Estimated by a model fitted to DFT

Q: What does ML-estimated hybrid DFT (HSE06) give for the Ta–Ni complex (Ta_Sn–Niᵢ) in tetragonal rutile stannic oxide?
A: The binding energy (positive if they attract) (Fermi level at the conduction band's bottom) is 0.17 eV.